Estimates, from a fitted model

# ML-estimated enthalpy of formation [eV/atom]
K3MoN3: -0.48
Mn₄Al₁₃: -0.22
Hg₇N₃: 0.39
Na2H2SeO5: -1.38
BiNd2: -0.86
Sn3SbF9: -2.32
ZrSiSe4: -1.03
CeIr: -0.82